Estimates, from a fitted model

For each compound: ML-estimated band gap [eV]; ML-estimated Young's modulus [GPa]
ZnGeCu$_{2}$Se$_{2}$S$_{2}$ is 1.82 80
RbScSe$_{2}$O$_{5.9}$S$_{0.1}$ is 5.13 50
SrAg2SiTe4 (I222) is 1.14 33
CsLaCdSe$_{3}$ is 2.74 32
Sr$_{0.8}$Ba$_{0.2}$FBiSe$_{2}$ is 0.79 59
AgSm(PSe3)2 is 1.81 41
Zn6S5F2 is 2.89 80
GdCs3Fe4O12 is 0.81 90
Mn0.4Zn0.6Te0.5Se0.35S0.15 is 2.03 56
Cs$_{0.92}$Rb$_{0.08}$Cl is 7.99 23
Cs$_{2}$WO$_{3.55}$Cl$_{2.45}$ is 3.92 17
Cd0.95Hg0.05Cu2SnSe4 is 0.88 56
Ca0.1Ba0.9La2Ti3O10 is 3.42 190
InTeOs is 0.38 110
HgV$_{0.02}$Cr$_{1.98}$S$_{4}$ is 1.32 80
SrMnN$_{3}$ is 0.94 120
Cd$_{3}$Sc$_{2}$Mn$_{2}$Se$_{2}$O$_{5}$ is 1.75 100
Mn$_{4}$P$_{2}$I$_{3}$ is 2.08 40
Ba$_{2}$NaCu$_{3}$O$_{5}$ is 1.02 90
Cs2In3CuSe6 (C2/c) is 1.68 31
Pb$_{0.31}$Sn$_{0.69}$S is 1.07 51
Cs$_{0.93}$GaRb$_{0.07}$S$_{2}$ is 3.86 28
GaBiTe$_{0.8}$W$_{0.2}$O$_{6}$ is 3.42 150
AgPtF$_{6}$ is 1.74 31